Properties predicted by machine learning for possibly hypothetical materials (not first-principles results):

1. Li<sub>3</sub>TbBr<sub>6</sub>(10-1) surface (space group C2): an ML model of the study of adsorption in HSE06 (starting from r2SCAN's structures) adsorption energy E<sub>ads</sub> of O at the HSE06 level 2.20 eV
2. ordered Mg<sub>0.5</sub>Cd<sub>0.5</sub>Se(113) surface (space group P-4m2): an ML model of the study of adsorption in HSE06+D4 (starting from r2SCAN+rVV10's structures) E<sub>ads</sub> of CO (HSE06+D4) -0.47 eV
3. Zr<sub>32</sub>C<sub>31</sub>(100) surface (space group Pm-3m): ML-RPBE RPBE adsorption energy of H -1.08 eV
4. Ir(111) surface (space group Fm-3m): ML-RPBE RPBE-calculated adsorption energy E<sub>ads</sub> for OH 0.64 eV
5. LiCo4P12 (space group Im-3), (100) surface: an ML model of the study of adsorption in HSE06 (starting from r2SCAN's structures) ΔE<sub>ads</sub>(H<sub>2</sub>O) at the HSE06 level -0.61 eV
6. Ta3C (space group Pmmn), (011) surface: ML-r²SCAN F adsorption energy (r2SCAN) -2.62 eV
7. TiNi<sub>14</sub>Si(10-1) surface (space group C2): an ML model of the study of adsorption in HSE06 (starting from r2SCAN's structures) ΔE<sub>ads</sub>(OH) at the HSE06 level -1.04 eV
8. Ba2Ni3 (space group Cmce), (010) surface: an ML model of the study of adsorption in HSE06 (starting from r2SCAN+rVV10's structures) ΔE<sub>ads</sub>(CO) at the HSE06 level -1.42 eV